In place of calculations or measurements, all entries below give a machine-learned model's estimate of what the named method would yield. Some random noise has been added.

Question: For the Pt2Ge/Si(111) interface with a single Zr interstitial (remark: an idealized interface), what is the segregation energy per atom (most stable interface position minus a position inside the semiconductor) in ML-estimated r²SCAN? Answer: -2.3 eV.
With exchange and correlation described by ML-estimated r²SCAN, the interface segregation energy (lowest-energy interface site minus semiconductor bulk site) for the Zr2Cu/Si(001) interface with As at a site normally held by Si (remark: an idealized interface) is -1.3 eV.
Using ML-estimated r²SCAN, we find that the dopant segregation energy (positive if the dopant prefers the semiconductor interior to every interface site) for vanadium at an interstitial site at the Si(001) face beneath a layer of Ni2In3 (remark: an idealized interface) is -1.6 eV.
With the ML-estimated r²SCAN functional, the interfacial segregation energy for the Mo interstitial at the interface of TaV2 on Si(110) (remark: an idealized interface) works out to -3.7 eV.
The segregation energy obtained with ML-estimated r²SCAN for a single O interstitial at the Si(001) face beneath a layer of Co (hcp) (remark: an idealized interface) is about -0.9 eV.
ML-estimated r²SCAN predicts the interface segregation energy for an interstitial Pd atom at the boundary between Ge(111) and a film of Ca5Si3 (remark: an idealized interface) to be -2.1 eV.
Going by ML-estimated r²SCAN, the dopant segregation energy (positive if the dopant prefers the semiconductor interior to every interface site) for a single In atom replacing Ge at the Ge(001) face beneath a layer of Re (remark: an idealized interface) should be about -1.0 eV.
